Estimates, from a fitted model

# ML-estimated thermal conductivity [W/m·K]; ML-estimated θ_D [kelvin]
Al2Mg3Si3S12 | 1.7 412
KTl2I3 | 0.34 103
YNaSeO | 3.6 325
Cs3Ir2I9 | 0.58 96.8
Pnnm ScAs2 | 13 366
potassium lithium telluride (KLi5Te3) | 2.5 246
Zn2RuBi2 | 6.2 188
Ho-Ru-Al compound Ho11.01RuAl1.99 | 0.8 201
silver bismuth oxide (AgBiO2) | 1.8 192
Cd0.87Ba0.13F2 | 1.7 300
CdZrS3 | 1.7 258
Ga0.25In0.75GeTe3 | 0.62 168
RbCaF2.94H0.06 | 2.7 363
titanium selenide (TiSe3) | 2.1 233
Mn-Cr-Ta compound Mn4CrTa2 | 6.8 377
Y0.53Zr0.47O1.926 | 2.4 581